compound & space group & functional & estimated band gap [eV] \\
\hline
NaKS & P-3m1, no. 164 & ML-G0W0 with spin-orbit coupling & 4.49 \\